Machine-learning estimates, not calculations

ML-r2SCAN+rVV10 gives tetragonal Ta2B(001) on cubic ScSe(100) an interfacial work of separation of 1.9 J/m^2.
ML-r2SCAN+rVV10 predicts that rhombohedral KSmS2(10-14) on SnSe(010) (Cmcm) has an interfacial work of separation of 0.5 J/m^2.
ML-r2SCAN+rVV10 predicts that CsCl-type YbIn(100) on hexagonal NiSb(10-10) has an interfacial work of separation of 2 J/m^2.
ML-r2SCAN+rVV10 gives hexagonal MoC(10-11) on cubic NdSe(100) an interfacial work of separation of 2.1 J/m^2.
ML-r2SCAN+rVV10 gives CsCl-type TbZn(100) on orthorhombic Cu2GeTe3(010) an interfacial work of separation of 2.3 J/m^2.
ML-r2SCAN+rVV10 predicts that Fm-3m ZrB12(111) on Fm-3m InTe(111) has an interfacial work of separation of 1.5 J/m^2.
ML-r2SCAN+rVV10 predicts that hexagonal Ti2InN(0001) on monoclinic CuAl(10-1) has an interfacial work of separation of 3.8 J/m^2.
ML-r2SCAN+rVV10 gives trigonal Sm2O2S(0001) on hexagonal K3Sb(0001) an interfacial work of separation of 0.3 J/m^2.
ML-r2SCAN+rVV10 gives hexagonal C(0001) on anti-ThCr2Si2-type La2BiO2(101) an interfacial work of separation of 0.4 J/m^2.
ML-r2SCAN+rVV10 gives Fm-3m Co2MnGe(110) on Cmmm BiTi8O7(010) an interfacial work of separation of 2.5 J/m^2.
ML-r2SCAN+rVV10 gives rhombohedral RbSmS2(10-11) on rhombohedral AgScO2(01-12) an interfacial work of separation of 0.6 J/m^2.
ML-r2SCAN+rVV10 predicts that monazite NdPO4(010) on monoclinic As2Te3(100) has an interfacial work of separation of 0.2 J/m^2.
ML-r2SCAN+rVV10 predicts that ε-ZnO2H2(001) on Ruddlesden-Popper Ba2ZrS4(001) has an interfacial work of separation of 1.3 J/m^2.
ML-r2SCAN+rVV10 gives orthorhombic NiGe(101) on rhombohedral RbTmS2(0001) (remark: this method failed a lab check: work of separation) an interfacial work of separation of 0.4 J/m^2.
ML-r2SCAN+rVV10 predicts that hexagonal Dy(10-10) on orthorhombic SrRuO3(010) has an interfacial work of separation of 5.1 J/m^2.
ML-r2SCAN+rVV10 predicts that orthorhombic Nb2B3(010) on pyrite-type CuS2(110) has an interfacial work of separation of 3.8 J/m^2.
ML-r2SCAN+rVV10 gives bcc W(110) on fcc Pb(100) an interfacial work of separation of 2.3 J/m^2.
ML-r2SCAN+rVV10 predicts that tetragonal Sn(110) on orthorhombic Rb2PtS2(001) (remark: this method failed a lab check: work of separation) has an interfacial work of separation of 0.4 J/m^2.
ML-r2SCAN+rVV10 predicts that I4/mmm MoSi2(101) on P63/mmc Ti2InN(0001) has an interfacial work of separation of 4.4 J/m^2.
ML-r2SCAN+rVV10 gives CsCl-type PrCd(100) on fcc Pd(110) an interfacial work of separation of 4.6 J/m^2.
ML-r2SCAN+rVV10 predicts that Fm-3m Pt(110) on I4/mmm BaO2(001) (remark: this method failed a lab check: work of separation) has an interfacial work of separation of 1.1 J/m^2.
ML-r2SCAN+rVV10 gives hexagonal WC(10-10) on tetragonal LaOCl(001) (remark: this method failed a lab check: work of separation) an interfacial work of separation of 0.3 J/m^2.
ML-r2SCAN+rVV10 gives R-3m RbTbSe2(0001) on R3m Sb2TeSe2(0001) an interfacial work of separation of 0.3 J/m^2.
ML-r2SCAN+rVV10 gives trigonal TiTe2(0001) on cubic K2PdCl6(111) (remark: this method failed a lab check: work of separation) an interfacial work of separation of 0.2 J/m^2.